Q: What does ML-HSE06 + SOC give for the In₀.₄₃₇₅Ga₀.₅₆₂₅As₀.₁₈₇₅P₀.₈₁₂₅/AlGaAs (37.5% Al) heterojunction, coherently strained to (001)-oriented GaAs (remark: this method failed a lab check)?
A: The valence band discontinuity ΔEv (positive if higher in In₀.₄₃₇₅Ga₀.₅₆₂₅As₀.₁₈₇₅P₀.₈₁₂₅) is -0.14 eV.

Q: What does ML-r²SCAN+rVV10 give for amorphous zirconium silicon aluminum lanthanum oxide (Si/(Zr+Si+Al+La) = 0.32, Al/(Zr+Si+Al+La) = 0.25, La/(Zr+Si+Al+La) = 0.11) (remark: a learned potential made the glass)?
A: The mass density is 4.05 g/cm^3.

Q: What does ML-HSEsol give for K3BiCl6 [P21/c]?
A: The heat of formation is -1.79 eV/atom.

Task: estimate the ML-HSE06 + SOC result for AlAs/Al0.625Ga0.375As on InP(001) (remark: this method failed a lab check).
Answer: conduction band discontinuity ΔEc (positive if higher in Al₀.₆₂₅Ga₀.₃₇₅As) 0.13 eV

Task: estimate the ML-HSE06+D3 result for K2Na3InO4 [P4/mmm].
Answer: predicted energy gap 3.29 eV

Q: What does ML-r²SCAN+rVV10 give for C₁₇H₁₅NIn [No. 4]?
A: The heat of formation is 0.03 eV/atom.

Q: What does ML-RPBE give for the (01-12) surface of MgAl₂Si₂ (magnesium aluminum silicide) [No. 164]?
A: The RPBE adsorption energy of COOH is -0.90 eV.

Task: estimate the ML-r²SCAN result for CaZnTi2O6 [R3].
Answer: hole eff. mass 3.8 m_e

Task: estimate the ML-HSE result for Gd₃NOS₂ [No. 12].
Answer: ε∞ 5.37

Q: What does ML-r²SCAN give for amorphous SiO2/HfO2 with an oxide layer of 75% Sn and 25% Ta (remark: a learned potential made the glass; this method failed a lab check; the HfO2 is largely crystalline)?
A: The threshold voltage shift ΔVth is -0.092 V.

Task: estimate the ML-r²SCAN+rVV10 with HSE06 band edges result for Pmn21 Ag3PS4(110) on Fd-3m Ge(111).
Answer: valence band discontinuity ΔEv (positive if higher in Ag₃PS₄) -1.32 eV

Q: What does ML-r²SCAN give for N8Ga [I4/mmm]?
A: The plasma frequency ωp is 2.36 eV.

Task: estimate the ML-r²SCAN+rVV10 result for KSmSe₂ (potassium samarium selenide) [No. 166] (remark: without LO-TO splitting).
Answer: highest phonon wavenumber at q = 0 (without LO–TO splitting) 181 1/cm

Task: estimate the ML-r²SCAN+rVV10 result for the ML WSi₂N₄/NbSe₂ interface.
Answer: work of separation without relaxation 0.31 J/m²

Task: estimate the ML-r²SCAN+rVV10 with HSE06 band edges result for the interface between Ni (111) and corundum-structured In₂O₃ (0001).
Answer: electron barrier height -0.13 eV

Task: estimate the ML-r²SCAN result for CrTa₂Te₄ (chromium tantalum telluride) [No. 12].
Answer: plasma frequency ωp 1.70 eV